Machine-learning estimates, not calculations

With ML-r2SCAN+rVV10, we obtain for hexagonal NbN(10-11) grown on rhombohedral SnSb2Te4(0001) (remark: this method failed a lab check: work of separation) an interfacial work of separation of 1.79 J m⁻².
With ML-r2SCAN+rVV10, we obtain for tetragonal Mo2B(001) grown on tetragonal CoGa3(001) an interfacial work of separation of 4 J m⁻².
With ML-r2SCAN+rVV10, we obtain for hexagonal YSi2(11-20) grown on face-centered cubic Pd(111) an interfacial work of separation of 3.9 J m⁻².
Calculations on hexagonal ScTe(10-10) grown on hexagonal NbB2(10-11) with ML-r2SCAN+rVV10 yield an interfacial work of separation of 1.24 J m⁻².
Calculations on Cmcm ZrGe2(010) on P4/mmm MnIr(101) with ML-r2SCAN+rVV10 yield an interfacial work of separation of 3.53 J m⁻².
With ML-r2SCAN+rVV10, we obtain for hexagonal BaAgP(10-10) grown on cubic NaBr(110) an interfacial work of separation of 0.38 J m⁻².
With ML-r2SCAN+rVV10, we obtain for orthorhombic Ru5Si3(010) grown on cubic RbI(100) (remark: this method failed a lab check: work of separation) an interfacial work of separation of 0.74 J m⁻².
With ML-r2SCAN+rVV10, we obtain for Bi(0001) on SrMoO3(110) (cubic perovskite structure) (remark: this method has passed no lab check, and failed one on pairs that react) an interfacial work of separation of 0.63 J m⁻².
With ML-r2SCAN+rVV10, we obtain for face-centered cubic Pd(100) grown on tetragonal TiAl(001) an interfacial work of separation of 6.18 J m⁻².
Calculations on orthorhombic Cu2GeTe3(121) grown on cubic LaRu2(111) with ML-r2SCAN+rVV10 yield an interfacial work of separation of 2.54 J m⁻².
With ML-r2SCAN+rVV10, we obtain for face-centered cubic Pd(100) grown on face-centered cubic Rh(110) an interfacial work of separation of 3.82 J m⁻².
With ML-r2SCAN+rVV10, we obtain for cubic BaSnO3(100) grown on trigonal SrZn2P2(10-11) an interfacial work of separation of 1.43 J m⁻².
With ML-r2SCAN+rVV10, we obtain for tetragonal MoO2(001) grown on NaCl-type KI(110) (remark: this method failed a lab check: work of separation) an interfacial work of separation of 0.53 J m⁻².
Calculations on hexagonal CuS(0001) grown on cubic ZnS(110) with ML-r2SCAN+rVV10 (remark: this method failed a lab check: work of separation) yield an interfacial work of separation of 0.56 J m⁻².
With ML-r2SCAN+rVV10, we obtain for tetragonal TiAlN2(001) [rock salt (100)] grown on cubic Laves phase LuIr2(100) an interfacial work of separation of 2.96 J m⁻².
Calculations on TiSi2(010) [Fddd] grown on cubic HoTe(100) with ML-r2SCAN+rVV10 yield an interfacial work of separation of 1.5 J m⁻².
Calculations on P63/mmc Nb2AlC(10-10) on R-3m MgCN2(01-12) with ML-r2SCAN+rVV10 (remark: this method failed a lab check: work of separation) yield an interfacial work of separation of 0.61 J m⁻².
With ML-r2SCAN+rVV10, we obtain for Ru(0001) on KMgF3(110) (cubic perovskite structure) (remark: this method failed a lab check: a work of adhesion's change between two substrates) an interfacial work of separation of 0.64 J m⁻².
With ML-r2SCAN+rVV10, we obtain for a Ba(110) coating on C54-type TiSi2(111) (remark: this method has passed no lab check, and failed one on pairs that react) an interfacial work of separation of 1.8 J m⁻².
With ML-r2SCAN+rVV10, we obtain for a Zn(0001) coating on Ta-terminated Ta2N(0001) (remark: this method has passed no lab check, and failed one on pairs that react) an interfacial work of separation of 3.44 J m⁻².
With ML-r2SCAN+rVV10, we obtain for R3m GeTe(11-20) on Immm RbO(001) an interfacial work of separation of 0.33 J m⁻².
With ML-r2SCAN+rVV10, we obtain for tetragonal PdHg(110) grown on C49 ZrSi2(021) an interfacial work of separation of 2.2 J m⁻².
With ML-r2SCAN+rVV10, we obtain for face-centered cubic Rh(111) grown on rhombohedral BaSiF6(11-20) (remark: this method failed a lab check: work of separation) an interfacial work of separation of 0.41 J m⁻².
With ML-r2SCAN+rVV10, we obtain for tetragonal TiAlN2(001) [rock salt (100)] grown on hexagonal Ru(10-10) an interfacial work of separation of 3.88 J m⁻².